Learned estimates of DFT results for materials that may not exist (not simulated directly)

| Formula | Space group | Functional | Estimated E_g [eV] |
|---|---|---|---|
| Ca2Sc4Cu12AgPt4 | P4/mmm | ML-r2SCAN meta-GGA | 0.00 |
| trigonal Sr2Al20Co3Ni7Ag4 | P-3 | ML-r2SCAN meta-GGA | 0.00 |